Machine-learning estimates, not calculations

{"formula": "FeNi3(110)/monoclinic MoO2(10-1) interface", "xc": "ML-estimated r2SCAN+rVV10", "work of separation [J m⁻²]": 2.5}
{"formula": "P63/mmc Ru(10-11) on Cmc21 Ca3Ti2O7(110)", "xc": "ML-estimated r2SCAN+rVV10", "remark": "this method failed a lab check: work of separation", "work of separation [J m⁻²]": 1.4}
{"formula": "TiN(001)/WO3(001) interface", "xc": "ML-estimated r2SCAN+rVV10", "remark": "this method failed a lab check: a work of adhesion's change between two substrates", "work of separation [J m⁻²]": 1.3}
{"formula": "I4/mmm HfH2(101) on Cmcm HfSi2(021)", "xc": "ML-estimated r2SCAN+rVV10", "work of separation [J m⁻²]": 2.1}
{"formula": "WC(11-20)/CuCl(111)A interface", "xc": "ML-estimated r2SCAN+rVV10", "remark": "this method failed a lab check: work of separation", "work of separation [J m⁻²]": 1.1}
{"formula": "Cu3Sn(100)/cubic ZnS(110) interface", "xc": "ML-estimated r2SCAN+rVV10", "remark": "this method failed a lab check: work of separation", "work of separation [J m⁻²]": 0.8}
{"formula": "Pm-3m LaPb3(111) on Fm-3m K2PtCl6(111)", "xc": "ML-estimated r2SCAN+rVV10", "remark": "this method failed a lab check: work of separation", "work of separation [J m⁻²]": 0.8}
{"formula": "FePd(101)/MgPd(111) interface", "xc": "ML-estimated r2SCAN+rVV10", "work of separation [J m⁻²]": 2.9}
{"formula": "Cd(0001)/YVO4(110) interface", "xc": "ML-estimated r2SCAN+rVV10", "remark": "this method failed a lab check: a work of adhesion's change between two substrates", "work of separation [J m⁻²]": 0.5}
{"formula": "P63/mmc MoSe2(0001) on Pnma SrZnO2(100)", "xc": "ML-estimated r2SCAN+rVV10", "work of separation [J m⁻²]": 0.4}
{"formula": "BaSnO3(100)/Pr2O2Te(103) interface", "xc": "ML-estimated r2SCAN+rVV10", "work of separation [J m⁻²]": 1.5}
{"formula": "Pm-3m Ti3AlN(110) on Im-3 IrAs3(110)", "xc": "ML-estimated r2SCAN+rVV10", "remark": "this method failed a lab check: work of separation", "work of separation [J m⁻²]": 4.4}
{"formula": "Fm-3m AcH2(111) on P42/mnm TaO2(101)", "xc": "ML-estimated r2SCAN+rVV10", "work of separation [J m⁻²]": 1.6}
{"formula": "Ta2B(001)/NdB3O6(10-1) interface", "xc": "ML-estimated r2SCAN+rVV10", "remark": "this method failed a lab check: work of separation", "work of separation [J m⁻²]": 1.8}
{"formula": "V3Ge(100)/SnO2(100) interface", "xc": "ML-estimated r2SCAN+rVV10", "remark": "this method failed a lab check: work of separation", "work of separation [J m⁻²]": 3.1}
{"formula": "CaCN2(01-12)/In4Sn3O12(001) interface", "xc": "ML-estimated r2SCAN+rVV10", "work of separation [J m⁻²]": 1.1}
{"formula": "TaB(111)/PtSi(011) interface", "xc": "ML-estimated r2SCAN+rVV10", "work of separation [J m⁻²]": 3.4}
{"formula": "Ge2ON2(110)/rhombohedral MoS2(0001) interface", "xc": "ML-estimated r2SCAN+rVV10", "work of separation [J m⁻²]": 0.4}
{"formula": "Zr3Te(100)/LaMg(100) interface", "xc": "ML-estimated r2SCAN+rVV10", "work of separation [J m⁻²]": 2.3}
{"formula": "VTc(110)/Ba2ZrO4(110) interface", "xc": "ML-estimated r2SCAN+rVV10", "remark": "this method failed a lab check: work of separation", "work of separation [J m⁻²]": 1.6}
{"formula": "Tc(0001)/RbBr(110) interface", "xc": "ML-estimated r2SCAN+rVV10", "remark": "this method failed a lab check: work of separation", "work of separation [J m⁻²]": 0.5}
{"formula": "BaPd(010)/AgLaOS(001) interface", "xc": "ML-estimated r2SCAN+rVV10", "remark": "this method failed a lab check: work of separation", "work of separation [J m⁻²]": 1.7}
{"formula": "YTaO4(001)/BiTaO4(010) interface", "xc": "ML-estimated r2SCAN+rVV10", "work of separation [J m⁻²]": 0.5}
{"formula": "ScSi(001)/Li3PO4(100) interface", "xc": "ML-estimated r2SCAN+rVV10", "remark": "this method failed a lab check: work of separation", "work of separation [J m⁻²]": 1.1}